These calculated values have been blurred a little, so none is exact.

Note that the approximate HSE migration barrier in the (0 0 1) plane for interstitial F diffusion in hexagonal MoS₂ (P6₃/mmc, bulk 2H, q=-1) (remark: r2SCAN's barrier changed by -0.11 eV from the smaller supercell to the larger, so it may not be converged in the cell's size) is about 1.27 eV.
Density functional theory with approximate r²SCAN puts the dopant segregation energy (interface minus Ge bulk) for an interfacial C_Ge or C_Si defect in the Ge/Si(110) heterostructure (impurity sheet density 1.59×10¹⁴ cm⁻²) at -0.23 eV.
In the approximate r²SCAN description of Mg in place of Al or In at the interface of In0.5Al0.5As on InP(001) (0.72×10¹⁴ per cm²), the interfacial segregation energy relative to bulk In₀.₅Al₀.₅As is about 0.01 eV.
Checked the approximate r²SCAN maximum E_saddle among steps that move the dopant for vacancy-mediated Cl diffusion on the O sublattice in cubic MgO (Fm3̄m, rock-salt, q=+1) (remark: At the highest saddle the closed shell isn't the lowest electronic state) and got about 4.83 eV.
For a substitutional In impurity at the Ga site complexed with a substitutional Mn impurity at the Ga site in wurtzite GaN, we find the approximate HSE binding energy (energy released on pairing) for neutral defects to be 0.41 eV.
Our approximate r²SCAN estimate of the (−/2−) thermodynamic transition level above the valence band edge for a vacancy of Al next to interstitial H in zinc-blende AlAs (F-43m) (remark: v_Al–H_i can rearrange into a lower defect) is about 0.9 eV.
Checked the approximate HSE06 + SOC valence band offset (first layer relative to the second layer) for Si₁₋ₓGeₓ (x = 0.90625)/Si₁₋ₓGeₓ (x = 0.5), strained to Si₀.₅Ge₀.₅ (001) and got 0.5 eV.
This section concerns the Se dopant occupying Si site 1 in layer 1 of an amorphous Ti₀.₅₀(Si,Ge)0.50 contact to Si₀.₅Ge₀.₅ (2 Ge and 2 Si nearest neighbors, sample 11), whose change in electron Schottky barrier height in approximate HSE06 + SOC is -0.4 eV.
The table lists the approximate r2SCAN+rVV10 work per unit area to separate the interface into two free surfaces for cubic ZrRh₃ (110) grown on tetragonal Pt₂Si (112) as about 3.7 J m⁻².
What does approximate r²SCAN give for the energy for Si-site substitution in the Si₀.₅Ge₀.₅ interior with respect to the main interfacial site of a substitutional Mg impurity (Ge or Si site) at the Si₀.₅Ge₀.₅-on-Si(110) interface (impurity sheet density 1.19×10¹⁴ cm⁻²) (remark: another sort of site lies lower; the alloy is an ordered stand-in)? about 0.0 eV.
Our approximate r²SCAN estimate of the (0/2−) thermodynamic transition level above the valence band edge for Ga on Hf's site next to Sc on Hf's site in HfZrO4 (Pc, an ordered alloy) (remark: the host may rearrange around Ga_Hf–Sc_Hf(0)) is 0.27 eV.
At the approximate HSE06 + SOC level, the valence band offset (first layer relative to the second layer) for InAs₁₋ₓPₓ (x = 0.375)/InP, strained to InP (110) is about 0.29 eV.
Checked the approximate PBE0 (0/−) thermodynamic transition level above the valence band edge for a substitutional Ga impurity at the Hf site complexed with a substitutional Sr impurity at the Hf site in monoclinic HfZrO₄ (Pc, alloy in an ordered configuration) (remark: the host may rearrange around Ga_Hf–Sr_Hf(0); the host may rearrange around Ga_Hf–Sr_Hf(-1)) and got 1.17 eV.
Next is the interface between the GaP film and the Si(001) substrate, where approximate HSE puts the valence band offset (GaP relative to Si) at -0.8 eV.
For the binding energy (energy released on pairing) for neutral defects of C on S's site next to Ti on Mo's site in 2H-MoS2 (P63/mmc), approximate HSE yields 0.6 eV.
